## Be₄N₄Tc (#2)
ML-r2SCAN results
predicted band gap: 0.53 eV

## CsAg7Al7MoF32 (P1)
ML-r2SCAN results
predicted band gap: 1.65 eV